Surrogate-model predictions (not calculations)

ML-r2SCAN+rVV10 predicts that the Br1 Mg1 O2 Sb1 (010) surface in Cmcm has an ionization energy of 6.57 eV. ML-r2SCAN+rVV10 gives the Mg5 O3 S12 Zn10 (110) surface in I4 an ionization energy of 6.27 eV. ML-DFT-r2SCAN predicts that the Ca1 Ge1 La3 Li1 S4 (010) surface in Cm has an ionization energy of 3.62 eV. ML-r2SCAN+rVV10 predicts that the F6 In1 Tl1 (112̄0) surface in R3̄ has an ionization energy of 9.82 eV. ML-r2SCAN+rVV10 gives the (010) surface of Sr3TeO6 in P21/c an ionization energy of 5.57 eV. ML-r2SCAN+rVV10 predicts that the (100) surface of Cs9TcAs8Cl7 in P-42m has an ionization energy of 3.32 eV. ML-DFT-r2SCAN gives the Mn1 Nd1 O1 P1 (100) surface in P4/nmm (remark: 4f levels left out) an ionization energy of 3.81 eV. ML-DFT-r2SCAN predicts that the (131) surface of Tm2BiSbO8 in C2/m (remark: 4f levels left out) has an ionization energy of 6.79 eV. ML-DFT-r2SCAN gives the Na3 P1 S1 Se3 (112̄0) surface in R3c an ionization energy of 4.45 eV. ML-r2SCAN+rVV10 gives the Ca3 S1 Te2 (131) surface in C2/c an ionization energy of 4.81 eV. ML-r2SCAN+rVV10 predicts that the Ba4 Mg2 O12 Te1 W1 (120) surface in P1̄ has an ionization energy of 4.84 eV. ML-r2SCAN+rVV10 predicts that the Ba2 Ge1 S4 (001) surface in Pnma has an ionization energy of 4.75 eV. ML-DFT-r2SCAN predicts that the Br1 O2 Sr1 Tl1 (101̄) surface in P2₁/m has an ionization energy of 6.08 eV. ML-DFT-r2SCAN predicts that the As3 La1 O9 (21̄1̄3) surface in R3̄ has an ionization energy of 7.38 eV. ML-DFT-r2SCAN gives the As2 Hf1 Rb2 (010) surface in Ibam an ionization energy of 2.51 eV. ML-r2SCAN+U gives the As1 Cu1 O4 Rb1 (0001) surface in R3̄ an ionization energy of 4.50 eV. ML-r2SCAN+U gives the Ga3 O4 (112̄0) surface in R3m an ionization energy of 6.14 eV. ML-r2SCAN+rVV10 predicts that the Fr1 Hg1 Se3 Y1 (100) surface in Cmcm has an ionization energy of 4.80 eV. ML-r2SCAN+rVV10 predicts that the P1 Sb1 Se4 (011) surface in P1̄ has an ionization energy of 5.79 eV. ML-r2SCAN+rVV10 predicts that the Hf2 Ir1 O9 Ra3 (011) surface in Pbam has an ionization energy of 3.10 eV. ML-DFT-r2SCAN predicts that the Fe2 O5 Zn2 (0001) surface in R3m has an ionization energy of 5.04 eV. ML-DFT-r2SCAN predicts that the Cd1 O3 Sn1 (011) surface in P1̄ has an ionization energy of 6.65 eV. ML-DFT-r2SCAN gives the Nb1 O5 V1 (110) surface in F4̄3m an ionization energy of 8.50 eV. ML-r2SCAN+rVV10 predicts that the (112) surface of Zn2InBr5 in I4/mcm has an ionization energy of 6.53 eV.